# Output of a DFT surrogate for known or invented materials (not simulated directly)

Formula; Symmetry; Case; Method; Migration barrier [eV]
SrBiO(BO₃); Pnma, #62; Sr vacancy diffusion, ion charge: 2, path: the easiest; ML-r²SCAN on a learned potential's paths; 2.57